Surrogate-model predictions for possibly hypothetical materials

| Crystal | Symmetry | Functional | Remark | Result |
|---|---|---|---|---|
| monolayer arsenene on NiAl(110) | - | ML-r²SCAN+rVV10 | - | work of adhesion W_adh for rigid separation 1.11 J m⁻² |
| Cr3Rh on amorphous SiO2 | - | ML-r2SCAN | a learned potential made the glass | work of adhesion Wad for rigid separation 1.21 J m⁻² |
| monoclinic Al7Pd4Sr3 | C2/m, monoclinic | ML-r2SCAN | - | modulus of rigidity (G) 34.2 GPa |
| monoclinic Co2HfN3(131) slab | C2/m, monoclinic | ML-r2SCAN | - | surface energy per unit area 1.20 J m⁻² |